Estimates for ideal, clean interfaces

According to ML-predicted r²SCAN+rVV10, Pm-3m LaZn(100) on R-3m KLaTe2(11-20) (remark: this method failed a lab check: work of separation) has a work of separation (WoS) of 0.92 J m⁻². At the ML-predicted r²SCAN+rVV10 level, P3221 CaIr2P2(10-10) on Fm-3m KBr(110) shows a work of separation (WoS) of 0.64 J m⁻². At the ML-predicted r²SCAN+rVV10 level, a film of Mo3Ge (100) on MgS (100) (remark: this method failed a lab check: work of separation) shows a work of separation (WoS) of 1.15 J m⁻². According to ML-predicted r²SCAN+rVV10, P63/mmc NiSb(10-11) on P42/nmc Nb4O5(100) has a work of separation (WoS) of 3 J m⁻². According to ML-predicted r²SCAN+rVV10, a film of Cu (100) on CoF2 (100) (remark: this method failed a lab check: work of separation) has a work of separation (WoS) of 0.75 J m⁻². At the ML-predicted r²SCAN+rVV10 level, Pm-3m LaZn(110) on Ama2 Sr2GeSe4(010) (remark: this method failed a lab check: work of separation) shows a work of separation (WoS) of 1.23 J m⁻². According to ML-predicted r²SCAN+rVV10, a film of CuAl2 (101) on cubic La (111) has a work of separation (WoS) of 2.5 J m⁻². According to ML-predicted r²SCAN+rVV10, a film of LaRh2 (111) on YPt2 (111) has a work of separation (WoS) of 3.91 J m⁻². At the ML-predicted r²SCAN+rVV10 level, a film of Cs2GeF6 (110) on InSb (110) shows a work of separation (WoS) of 0.3 J m⁻². At the ML-predicted r²SCAN+rVV10 level, TiSi2 (111) (C49 type) covered by Al (001) (remark: this method has passed no lab check, and failed one on pairs that react) shows an interfacial cleavage energy of 1.9 J m⁻². At the ML-predicted r²SCAN+rVV10 level, a film of InBr (010) on Sr3P2O8 (0001) shows a work of separation (WoS) of 0.44 J m⁻². At the ML-predicted r²SCAN+rVV10 level, a film of CaSe (100) on ThS2 (100) shows a work of separation (WoS) of 0.34 J m⁻². According to ML-predicted r²SCAN+rVV10, a film of Ca3SnO (110) on AlInP2 (100) [zincblende (110)] has a work of separation (WoS) of 1.14 J m⁻². According to ML-predicted r²SCAN+rVV10, a film of MgS (100) on BiOF (001) has a work of separation (WoS) of 1.26 J m⁻². At the ML-predicted r²SCAN+rVV10 level, a film of MoP (10-10) on TiW (110) [bcc (110)] shows a work of separation (WoS) of 4.64 J m⁻². At the ML-predicted r²SCAN+rVV10 level, a film of hexagonal Co (10-10) on CoPt (001) shows a work of separation (WoS) of 4.41 J m⁻². At the ML-predicted r²SCAN+rVV10 level, a film of NbPd3 (101) on LaNi2 (111) shows a work of separation (WoS) of 3.3 J m⁻². According to ML-predicted r²SCAN+rVV10, a film of Pd3B (001) on Na2O (110) (remark: this method failed a lab check: work of separation) has a work of separation (WoS) of 1.96 J m⁻². According to ML-predicted r²SCAN+rVV10, a film of Ir (111) on MgAu (111) has a work of separation (WoS) of 3.07 J m⁻². According to ML-predicted r²SCAN+rVV10, a film of YAg (100) on KMgF3 (100) (remark: this method failed a lab check: work of separation) has a work of separation (WoS) of 0.75 J m⁻². At the ML-predicted r²SCAN+rVV10 level, TaN-ended TaN (11−21) (ε-TaN type) covered by TiAl (101) (remark: this method has passed no lab check, and failed one on pairs that react) shows an interfacial cleavage energy of 3.24 J m⁻². At the ML-predicted r²SCAN+rVV10 level, a film of GdVO4 (110) on hexagonal GaN (10-10) shows a work of separation (WoS) of 1.11 J m⁻². At the ML-predicted r²SCAN+rVV10 level, Pnma SrHfO3(101) on P4mm PbTiO3(100) shows a work of separation (WoS) of 3.03 J m⁻². According to ML-predicted r²SCAN+rVV10, a film of Ta2B (101) on CuBSe2 (110) (remark: this method failed a lab check: work of separation) has a work of separation (WoS) of 2.44 J m⁻². According to ML-predicted r²SCAN+rVV10, Pbam Bi2Al4O9(001) on R-3 BiI3(01-12) has a work of separation (WoS) of 0.56 J m⁻². At the ML-predicted r²SCAN+rVV10 level, a film of Sc2S3 (001) on NaAlF4 (010) shows a work of separation (WoS) of 0.5 J m⁻². At the ML-predicted r²SCAN+rVV10 level, a film of Ti5Al2C3 (0001) on HfTe5 (010) shows a work of separation (WoS) of 2.29 J m⁻². At the ML-predicted r²SCAN+rVV10 level, Pnma MoO3(100) on I4/mmm Th2N2Te(103) shows a work of separation (WoS) of 0.96 J m⁻². According to ML-predicted r²SCAN+rVV10, a film of YSi (001) on Sr2Sn (101) (remark: this method failed a lab check: work of separation) has a work of separation (WoS) of 1.38 J m⁻². At the ML-predicted r²SCAN+rVV10 level, a film of rhombohedral Al2O3 (01-12) on Ca2Si (001) shows a work of separation (WoS) of 1.15 J m⁻². According to ML-predicted r²SCAN+rVV10, P42/mnm MoO2(100) on I4/mmm ZrH2(101) has a work of separation (WoS) of 2.18 J m⁻². According to ML-predicted r²SCAN+rVV10, a film of PrMg (111) on Ti2GaN (0001) has a work of separation (WoS) of 2.58 J m⁻².